Machine-learning estimates, not calculations

With ML-predicted r2SCAN+rVV10, we obtain for P4/mbm Mo3B2(201) on Fmmm Rb2P3(111) (remark: this method failed a lab check: work of separation) a W_sep of 1.35 J/m².
With ML-predicted r2SCAN+rVV10, we obtain for Pt(001) on NbSi₂(11−21) (remark: this method has passed no lab check, and failed one on pairs that react) a W_sep of 4.8 J/m².
With ML-predicted r2SCAN+rVV10, we obtain for In₆WO₁₂(0001) deposited on TlBiTe₂(01-12) a W_sep of 0.58 J/m².
With ML-predicted r2SCAN+rVV10, we obtain for Immm Na2PtO2(010) on P-3m1 ZrS2(0001) a W_sep of 0.7 J/m².
With ML-predicted r2SCAN+rVV10, we obtain for Rb₂TeCl₆(100) deposited on Cs₂PbCl₆(100) a W_sep of 0.45 J/m².
With ML-predicted r2SCAN+rVV10, we obtain for Ca(111) on LiTaO₃(11−20) (remark: this method failed a lab check: a work of adhesion's change between two substrates) a W_sep of 1.84 J/m².
With ML-predicted r2SCAN+rVV10, we obtain for Pd₃Sn(111) deposited on NbIr₃(110) a W_sep of 3.76 J/m².
With ML-predicted r2SCAN+rVV10, we obtain for CdP₂(010) deposited on GeAsSe(001) a W_sep of 0.36 J/m².
With ML-predicted r2SCAN+rVV10, we obtain for Pm-3m YMg(111) on P-3m1 SrMg2Sb2(10-11) (remark: this method failed a lab check: work of separation) a W_sep of 1.24 J/m².
With ML-predicted r2SCAN+rVV10, we obtain for IrO₂(100) deposited on Th₂N₂Te(103) (remark: this method failed a lab check: work of separation) a W_sep of 2.58 J/m².
Calculations on WP₂(111) deposited on TiRu(111) with ML-predicted r2SCAN+rVV10 yield a W_sep of 4.05 J/m².
With ML-predicted r2SCAN+rVV10, we obtain for R-3m MoB2(10-11) on Fm-3m YSe(100) a W_sep of 2.52 J/m².
Calculations on ZrSi₂(021) deposited on BaBr₂(100) with ML-predicted r2SCAN+rVV10 (remark: this method failed a lab check: work of separation) yield a W_sep of 0.35 J/m².
Calculations on PtTe(0001) deposited on CuGaSe₂(110) with ML-predicted r2SCAN+rVV10 (remark: this method failed a lab check: work of separation) yield a W_sep of 0.31 J/m².
Calculations on P4/mmm CoPt(101) on P63/mmc Lu(0001) with ML-predicted r2SCAN+rVV10 yield a W_sep of 4.26 J/m².
With ML-predicted r2SCAN+rVV10, we obtain for Be(0001) on B₂O₃(01−11) (remark: this method failed a lab check: a work of adhesion's change between two substrates) a W_sep of 0.19 J/m².